Estimated by a model fitted to DFT

| formula | theory | remark | interfacial work of separation [J m⁻²] |
|---|---|---|---|
| P-3m1 Sc2C(0001) on I41/amd Mg2NF(001) | ML-estimated r²SCAN+rVV10 | this method failed a lab check: work of separation | 1.41 |
| Tm (0001) [P6_3/mmc]/MnIr (112) [P4/mmm] interface | ML-estimated r²SCAN+rVV10 | - | 3.92 |
| SiC2N4 (111) [Pn-3m]/PtF4 (010) [Fdd2] interface | ML-estimated r²SCAN+rVV10 | - | 1.23 |
| Hf5Si3 (0001) [P6_3/mcm]/SrMg2Sb2 (0001) [P-3m1] interface | ML-estimated r²SCAN+rVV10 | this method failed a lab check: work of separation | 2.45 |
| NbP (103) [I4_1md]/Ta2Ni (211) [I4/mcm] interface | ML-estimated r²SCAN+rVV10 | - | 4.23 |
| BeO (10-10) [P6_3mc]/Rb2HgO2 (001) [I4/mmm] interface | ML-estimated r²SCAN+rVV10 | - | 0.29 |
| I4/mmm Gd2BiO2(103) on Pnma PtGe(001) | ML-estimated r²SCAN+rVV10 | - | 1.15 |
| ScSb (100) [Fm-3m]/LaSn3 (100) [Pm-3m] interface | ML-estimated r²SCAN+rVV10 | - | 1.11 |
| Ir3Si4 (100) [Pnma]/ZnAl2Se4 (100) [I-4] interface | ML-estimated r²SCAN+rVV10 | this method failed a lab check: work of separation | 1.08 |
| SnTe (110) [Fm-3m]/KLaS2 (10-14) [R-3m] interface | ML-estimated r²SCAN+rVV10 | - | 0.45 |
| BaSnO3 (110) [Pm-3m]/Ba2BiSbO6 (01-12) [R-3] interface | ML-estimated r²SCAN+rVV10 | - | 1.11 |
| Pm-3m HoRh(110) on Cmcm VB(001) | ML-estimated r²SCAN+rVV10 | - | 3.93 |